Within ML-r2SCAN with hybrid band edges, a-Nd0.6Ga0.4O0.91N0.39 on top of 4H-SiC (remark: a learned potential made the glass; this method failed a lab check; 4f levels left out) is found to have an electron barrier of -0.28 eV.
Within ML-r2SCAN with hybrid band edges, a-Y0.7In0.3O1.5 on top of WSe2 monolayer (remark: a learned potential made the glass; this method failed a lab check) is found to have an electron barrier of 1.41 eV.
Within ML-r2SCAN with hybrid band edges, a-Zr0.7Nb0.3O1.31N0.56 on top of WS2 monolayer (remark: a learned potential made the glass; this method failed a lab check) is found to have an electron barrier of 0.43 eV.
a-GaO1.29N0.14 on top of SiGe3 was studied in ML-r2SCAN with hybrid band edges (remark: a learned potential made the glass; this method failed a lab check), where its electron barrier equals -0.08 eV.
a-Si0.6Al0.4N1.2 on top of MoS2 monolayer was studied in ML-r2SCAN with hybrid band edges (remark: a learned potential made the glass; this method failed a lab check), where its electron barrier equals 1.64 eV.
Within ML-r2SCAN with hybrid band edges, amorphous AlN on Si (remark: a learned potential made the glass; this method failed a lab check) is found to have an electron barrier of 0.88 eV.
Within ML-r2SCAN with hybrid band edges, a-In0.6Si0.4O1.7 on top of 4H-SiC (remark: a learned potential made the glass; this method failed a lab check) is found to have an electron barrier of -1.14 eV.
a-BeHfO3 on top of GaN was studied in ML-r2SCAN with hybrid band edges (remark: a learned potential made the glass; this method failed a lab check), where its electron barrier equals 2.24 eV.
Within ML-r2SCAN with hybrid band edges, a-Si0.8Ta0.2O1.8N0.2 on top of 4H-SiC (remark: a learned potential made the glass; this method failed a lab check) is found to have an electron barrier of 1.73 eV.
Within ML-r2SCAN with hybrid band edges, a-Al0.5P0.5O1.45N0.36 on top of 4H-SiC (remark: a learned potential made the glass; this method failed a lab check) is found to have an electron barrier of 2.45 eV.
a-Sn0.9Al0.1O1.95 on top of Si was studied in ML-r2SCAN with hybrid band edges (remark: a learned potential made the glass; this method failed a lab check), where its electron barrier equals -1.33 eV.
Within ML-r2SCAN with hybrid band edges, amorphous In0.6Al0.4O1.09N0.27 on 4H-SiC (remark: a learned potential made the glass; this method failed a lab check) is found to have an electron barrier of -1.73 eV.